Mn2RhPt9 in P4/mmm by ML-r²SCAN => K/μ 2.7
MgAl2InGeS5 in Imma by ML-r²SCAN => C66 21 GPa
cubic GaSb(110)/cubic GaAs(100) interface, lattice match 2 by ML-r2SCAN+rVV10 with HSE06 band edges => E_c(GaSb) - E_c(GaAs) -0.2 eV
SrCuP2O7 in P-1, absolute temperature 300 K by ML-r²SCAN => lattice thermal diffusivity 1.1 mm²/s
MnRu3 in Pmmn by ML-r²SCAN => magnetic energy difference ΔE = E_other − E_FM (lowest-energy other order) -74 meV per magnetic atom
Li3Co2(PO4)3 in R-3 by ML-r2SCAN+U shifted to the HSE06 gap => birefringence (λ = 589 nm) 0.03
CaPtZn in P6_3/mmc by ML-r²SCAN => longitudinal elastic wave velocity (v_l) 3.7 km/s
CuTaI3 in I-4, absolute temperature 300 K by ML-r²SCAN => median group velocity of heat-carrying phonons 1.4 km/s
CaMoO4 in I4_1/amd by ML-r²SCAN => dimensionless Fröhlich hole–phonon coupling constant 7
Co4Ni in C2/m by ML-r²SCAN => E 249 GPa
Mg4P6N12O in I-43m by ML-r²SCAN => maximum longitudinal piezoelectric strain constant 1 pC/N
Re2AlGe in P4mm by ML-r²SCAN => abs. cross section per particle volume (small sphere in water, 700–1350 nm) 3.5 μm²/μm³